I-4 Cu2ZnGeTe4(001) on Pmn21 Cu2MgSiS4(110) | ML-r2SCAN+rVV10 with HSE06 band edges | valence band offset (Cu2ZnGeTe4 relative to Cu2MgSiS4) 0.9 eV